Estimated by a model fitted to DFT

Crystal  Theory  Separation work [J/m^2]
NbPd₃(112) (I4/mmm) on an InBi(102) (P4/nmm) substrate  estimated r2SCAN+rVV10  2.04